Surrogate-model predictions

## tetragonal TiSrO3, W dopant on a Sr site complexed with a C dopant on a Ti site
ML-predicted HSE06 results
binding energy (positive if they attract) (between neutral defects): 0.49 eV

## c-In2O3, Zn dopant on an In site complexed with a S dopant on an O site
ML-estimated HSE06 results
binding energy (positive if they attract) (Fermi level at the conduction band's bottom): 0.66 eV

## monoclinic ZnGaInO4 (P2/m), Ti dopant on a Ga site complexed with a Ta dopant on an In site, chemically ordered alloy
estimated HSE06 results
binding energy (positive if they attract) (between neutral defects): -0.4 eV

## AlN, W dopant on an Al site complexed with an Ag dopant on an Al site
ML-estimated HSE06 results
binding energy (positive if they attract) (Ag_Al(-2) + W_Al(+2) → Ag_Al–W_Al(0)): 2.14 eV

## cassiterite (SnO2), W dopant on a Sn site complexed with a Ga dopant on a Sn site
estimated HSE06 results
binding energy (positive if they attract) (Ga_Sn(-1) + W_Sn(+1) → Ga_Sn–W_Sn(0)): 0.6 eV

## CuAu-I ordered GaInAs2, Hf dopant on an In site complexed with a C dopant on a Ga site, chemically ordered alloy
estimated HSE06 results
binding energy (positive if they attract) (Fermi level at the valence band's top): -0.24 eV

## alpha-quartz SiO2 (P3_221), O vacancy complexed with a Re dopant on a Si site
ML-estimated HSE06 results
binding energy (positive if they attract) (Re_Si(+1) + v_O(+2) → Re_Si–v_O(+3)): -0.61 eV

## β-Si3N4 (P6_3/m), vanadium at an interstitial site complexed with a native Si interstitial
estimated HSE06 results
binding energy (positive if they attract) (Si_i(-2) + vanadium_i(0) → Si_i–vanadium_i(-2)): 2.09 eV